Learned estimates of DFT results for possibly hypothetical materials

Q: What does ML-r²SCAN give for Co2RhIr2 (space group P-3m1)?
A: The mean sound velocity v_m is 3.5 km/s.

Q: What does ML-r²SCAN give for Si4Ni9P9Pt2 (space group P6_3/mmc)?
A: The mean sound velocity v_m is 3.7 km/s.

Q: What does ML-r²SCAN give for Sc4Ir2Cu (space group R-3m)?
A: The mean sound velocity v_m is 2.6 km/s.

Q: What does ML-r²SCAN give for Sc4Ni2RuMg (space group R-3m)?
A: The mean sound velocity v_m is 3.3 km/s.

Task: estimate the ML-r²SCAN+rVV10 result for Er4GeSb2S (space group P2/m).
Answer: mean sound velocity v_m 2.7 km/s

Task: estimate the ML-r²SCAN result for HfCoZn5 (space group P4/mmm).
Answer: mean sound velocity v_m 2.8 km/s

Task: estimate the ML-r²SCAN result for Ca4RhAg3 (space group Pmm2).
Answer: mean sound velocity v_m 2.2 km/s

Task: estimate the ML-r²SCAN result for Ca5Sc2N6 (space group C2/c).
Answer: mean sound velocity v_m 4.3 km/s

Q: What does ML-r²SCAN give for Ir2Ga2Si (space group P-3m1)?
A: The mean sound velocity v_m is 2.6 km/s.

Task: estimate the ML-r²SCAN+rVV10 result for Zr4Co17Se6S34 (space group C2/m).
Answer: mean sound velocity v_m 3.3 km/s

Q: What does ML-r²SCAN give for CaHfPt2 (space group P4/mmm)?
A: The mean sound velocity v_m is 2.1 km/s.

Task: estimate the ML-r²SCAN result for ordered Ba1.5Ca1.5Al3ZnC2 (space group Pmma).
Answer: mean sound velocity v_m 3.3 km/s

Task: estimate the ML-r²SCAN result for BaAl2O4 (space group R-3m).
Answer: mean sound velocity v_m 3.4 km/s

Q: What does ML-r²SCAN give for Co21Al2B6 (space group Fm-3m)?
A: The mean sound velocity v_m is 3.7 km/s.

Q: What does ML-r²SCAN give for Li2Mn5Al10Cu3 (space group I-42d)?
A: The mean sound velocity v_m is 4.4 km/s.

Q: What does ML-r²SCAN give for Sc2LiPt4Zn3 (space group P-4m2)?
A: The mean sound velocity v_m is 2.0 km/s.

Q: What does ML-r²SCAN give for CaSc4Ga5 (space group P4/mmm)?
A: The mean sound velocity v_m is 2.9 km/s.

Task: estimate the ML-r²SCAN+rVV10 result for Y6PTe3Se2 (space group C2/m).
Answer: mean sound velocity v_m 3.0 km/s

Q: What does ML-r²SCAN+rVV10 give for C20H14N2 (space group P-1)?
A: The mean sound velocity v_m is 2.2 km/s.

Task: estimate the ML-r²SCAN result for LaPdPtIn2 (space group P4/nmm).
Answer: mean sound velocity v_m 1.4 km/s

Q: What does ML-r²SCAN give for Sr15HfMg27 (space group Cmcm)?
A: The mean sound velocity v_m is 2.7 km/s.

Task: estimate the ML-r²SCAN result for Cu3Co3O8 (space group R-3m).
Answer: mean sound velocity v_m 4.1 km/s

Task: estimate the ML-r²SCAN result for Sr2PdIn8 (space group P4/mmm).
Answer: mean sound velocity v_m 2.2 km/s

Q: What does ML-r²SCAN give for Ba5Cu2Ir3F29 (space group P-1)?
A: The mean sound velocity v_m is 2.1 km/s.

Q: What does ML-r²SCAN give for Sr3Y15Cu3Ir2Rh (space group Imm2)?
A: The mean sound velocity v_m is 2.2 km/s.

Task: estimate the ML-r²SCAN result for Ba2SrSeO6 (space group Fm-3m).
Answer: mean sound velocity v_m 3.5 km/s

Q: What does ML-r²SCAN give for ordered CuGaAs0.5P1.5 (space group C2)?
A: The mean sound velocity v_m is 3.4 km/s.

Q: What does ML-r²SCAN give for MnNi3Pd2 (space group Cmmm)?
A: The mean sound velocity v_m is 3.2 km/s.

Task: estimate the ML-r²SCAN result for Ag3RuRh4 (space group Pmmm).
Answer: mean sound velocity v_m 2.8 km/s

Task: estimate the ML-r²SCAN result for Ba2Pd2Al3 (space group P-6m2).
Answer: mean sound velocity v_m 2.2 km/s

Q: What does ML-r²SCAN give for CaBe2CdF8 (space group P2_1/m)?
A: The mean sound velocity v_m is 2.9 km/s.

Task: estimate the ML-r²SCAN result for Sc6PdB2Se3 (space group C2/m).
Answer: mean sound velocity v_m 3.8 km/s